ML estimates (not calculations):

We ran ML-HSE06 on a learned potential's paths on K interstitial migration in K<sub>2</sub>O<sub>2</sub> (P6<sub>3</sub>/mmc) (ion charge: 1, path: the easiest) and found that its barrier height for migration is 0.15 eV.

We ran ML-HSE06 on a learned potential's paths on Sr interstitial migration in SrV<sub>2</sub>O<sub>6</sub> (Pnma) (ion charge: 2, path: the easiest) and found that its barrier height for migration is 1.67 eV.

We ran ML-r2SCAN on a learned potential's paths on Ca migration by the interstitial mechanism in Ca3Hf2Sn3O9 (Imma) (charge: 2, path: the easiest) and found that its barrier height for migration is 0.74 eV.

We ran ML-r2SCAN on a learned potential's paths on Ca interstitial migration in CaLuO(BO<sub>3</sub>) (Pnma) (ion charge: 2, path: the easiest) and found that its barrier height for migration is 0.45 eV.

We ran ML-r2SCAN on a learned potential's paths on Se diffusion via vacancies in AgBSe<sub>2</sub> (C2) (ion charge: -2, path: the easiest) and found that its barrier height for migration is 0.79 eV.

When Ti diffusion via vacancies in Y<sub>2</sub>TiO<sub>3</sub>(O<sub>2</sub>)<sub>2</sub> (Immm) (ion charge: 2, path: the easiest) is calculated with ML-r2SCAN on a learned potential's paths, the barrier height for migration is 2.24 eV.

We ran ML-r2SCAN on a learned potential's paths on Ga diffusion via vacancies in Zn<sub>2</sub>Ga<sub>4</sub>Si<sub>2</sub>Bi<sub>5</sub> (Imma) (path: the easiest) and found that its barrier height for migration is 0.61 eV.

We ran ML-r2SCAN on a learned potential's paths on Mo diffusion via vacancies in HfMo<sub>6</sub>S<sub>8</sub> (P1) (ion charge: 2, path: the easiest) and found that its barrier height for migration is 1.91 eV.